Neural-network predictions (not simulated directly)

| compound | symmetry | system | theory | formation energy E_f [eV] |
|---|---|---|---|---|
| Mn3Pd7 | No. 12 | neutral Mn monovacancy (V_Mn), Mn-rich chemical potentials | ML-r2SCAN | 2.4 |
| KNaHCl | No. 160 | neutral H monovacancy (V_H), H-rich chemical potentials | ML-r2SCAN | 1.7 |
| K2TeS3 | No. 14 | neutral S monovacancy (V_S), S-rich chemical potentials | ML-r2SCAN+rVV10 | 1.1 |
| Ni3Co3Te8 | R-3m | neutral Ni vacancy, Ni-rich | ML-r2SCAN | 0.7 |
| ScCoGa3 | No. 62 | neutral Co monovacancy (V_Co), Co-rich chemical potentials | ML-r2SCAN | 0.9 |
| Sr3Al5Ga4B3O21 | No. 148 | neutral O monovacancy (V_O), O-rich chemical potentials | ML-r2SCAN | 5.2 |
| In2TeS4 | No. 132 | neutral S monovacancy (V_S), S-rich chemical potentials | ML-r2SCAN | 1.6 |
| LaInAg4 | No. 65 | neutral La monovacancy (V_La), La-rich chemical potentials | ML-r2SCAN | 3.0 |
| GaCo2O6 | No. 162 | neutral O monovacancy (V_O), O-rich chemical potentials | ML-r2SCAN | 0.9 |
| LaIr2Ga3 | No. 63 | neutral Ir monovacancy (V_Ir), Ir-rich chemical potentials | ML-r2SCAN | 1.6 |
| Ag8SrTe6 | No. 148 | neutral Ag monovacancy (V_Ag), Ag-rich chemical potentials | ML-r2SCAN+rVV10 | 0.5 |
| CrPt3 | No. 221 | neutral Pt monovacancy (V_Pt), Pt-rich chemical potentials | ML-r2SCAN | 1.6 |